Estimated by a model fitted to DFT

cuprite Cu2O, nearest-neighbour pair of one W atom in place of a host Cu atom and a vacancy left by a missing Cu atom; estimated HSE06; fixed-charge binding energy for W_Cu(+1) + v_Cu(-1) → W_Cu–v_Cu(0): 0.79 eV
diamond, N on C's site next to interstitial N; ML-estimated HSE06 (remark: shallow levels aren't counted); +1/0 ionization level above the VBM: 0.99 eV
hafnon (HfSiO4), 1NN complex of interstitial F with Ge substituting for Si; estimated HSE06 (remark: shallow levels aren't counted); -1/-2 level, VBM-referenced: 6.8 eV
AlN, Hf in interstitial configuration with charge +2, wurtzite; ML-HSE06; migration barrier: 2.12 eV
4H-SiC, +2 state of Zr_int; ML-predicted r2SCAN; migration barrier: 2.41 eV
wurtzite GaN, F substituting for N next to a Si atom occupying a N site; ML-predicted HSE06; energy gain upon F_N(+2) + Si_N(-1) → F_N–Si_N(+1): 1.24 eV
bixbyite In2O3, nearest-neighbor pair of a W_In substitution and Ti in place of one In atom; ML-HSE06; binding energy of the +3 complex: -0.51 eV
GaAs (space group F-43m), Re substituting Ga and migrating via a Ga vacancy in charge state -2, zinc-blende; surrogate HSE06; migration enthalpy: 2.3 eV
Si2N2O (space group Cmc21), Cl_N–V_N complex in the +3 charge state, orthorhombic; surrogate r2SCAN; migration barrier: 4.33 eV
wurtzite ZnO (space group P63mc), complex of Cu replacing a Zn atom and Ti replacing a Zn atom; ML-predicted HSE06 (remark: shallow levels aren't counted); transition level above valence band (+2/+1): 1.84 eV
quartz (SiO2) (space group P3221), complex of boron at a silicon site and hafnium at a silicon site; estimated HSE06; binding energy (positive if they attract) (B_Si(0) + Hf_Si(0) → B_Si–Hf_Si(0)): 0.52 eV
silicon, Bi on Si's site next to interstitial Fe; surrogate HSE06 (remark: shallow levels aren't counted); +1/0 level relative to the VBM: 1.05 eV
GaSb (space group F-43m), Co interstitial carrying total charge +1, zinc-blende; surrogate r2SCAN; migration barrier: 0.38 eV
rock-salt MgO, 1NN complex of an extra F atom between lattice sites with B occupying one Mg site; ML-predicted HSE06; binding energy (attraction positive) for B_Mg(+1) + F_i(-1) → B_Mg–F_i(0): 1.69 eV
Ge-I, F on Ge's site next to interstitial Ni; surrogate HSE06 (remark: shallow levels aren't counted); +1/0 level relative to the VBM: 0.33 eV
TiO2 (space group I41/amd), Co atom at an interstitial site with charge +1, anatase; ML-predicted r2SCAN; migration barrier: 0.88 eV
Hf0.5Zr0.5O2 in hafnia's polar orthorhombic form, with Hf and Zr in alternate (001) planes, nearest-neighbor pair of Y substituting for Zr and a Fe atom occupying a Zr site; ML-predicted HSE06; fixed-charge binding energy (q = 0): 0.29 eV
crystalline InGaZnO4, with Ga and Zn ordered in rows, first-neighbour pair formed by a single Mg atom replacing Zn and Sr occupying one Ga site; ML-HSE06 (remark: shallow levels aren't counted); energy of the +1/0 transition below the conduction band bottom: 2.54 eV
monoclinic HfO2 (space group P21/c), single F atom replacing O and a single Mn interstitial on neighbouring sites; ML-estimated HSE06 (remark: shallow levels aren't counted); +5/+4 charge-state transition energy above the VBM: 1.27 eV
InGaAs2 (space group P-4m2), B(i) [-1], ordered zinc-blende; ML-r2SCAN; kinetic barrier to long-range diffusion: 0.98 eV
hexagonal La2O3 (space group P-3m1), Si_O-Mn_i pair; ML-estimated HSE06; binding energy (positive if they attract) (Si_O(-1) + Mn_i(+1) → Si_O–Mn_i(0)): 1.52 eV
SrTiO3, interstitial I with charge -1, tetragonal; surrogate r2SCAN; migration barrier: 1.48 eV
rutile SnO2 (space group P42/mnm), C_O-Ga_Sn pair; surrogate HSE06; neutral-state association energy: 3.69 eV
CaF2 (space group Fm-3m), complex of a single Cl interstitial and an extra Li atom between lattice sites at nearest-neighbour separation; ML-predicted HSE06 (remark: shallow levels aren't counted); charge transition level (+1/0) below the conduction band minimum: 5.63 eV
Ga2O3 (space group C2/m), Zn_Ga-V_Ga pair [-3], β-phase; ML-r2SCAN; rate-limiting migration barrier: 2.15 eV
c-BN, Al on the B sublattice and the Li_B substitutional defect side by side; ML-predicted HSE06 (remark: shallow levels aren't counted); transition level for 0/-1 relative to the VBM: 1.28 eV
θ-Al2O3, Sb_Al-V_O complex; estimated HSE06 (remark: shallow levels aren't counted); thermodynamic charge transition level (-1/-2) from the valence band: 5.87 eV
garnet Y3Al5O12, interstitially diffusing Mo in the +2 charge state; estimated r2SCAN; migration barrier: 1.2 eV
bulk 2H-WS2, Cl replacing a S atom next to Si replacing a W atom; ML-predicted HSE06; binding energy for E_F pinned at mid-gap: 1.58 eV
β-Si3N4, O(i) carrying total charge +2; estimated r2SCAN; migration energy: 1.27 eV
argutite (GeO2), substitutional Sn on the Ge site immediately neighbouring C at a site normally held by O; estimated HSE06 (remark: shallow levels aren't counted); 0/-1 level relative to the VBM: 2.34 eV
zinc-blende ZnSe, one Si atom in place of a host Zn atom immediately neighbouring Cl at an interstitial site; estimated HSE06; association energy for Si_Zn(0) + Cl_i(-1) → Si_Zn–Cl_i(-1): 0.58 eV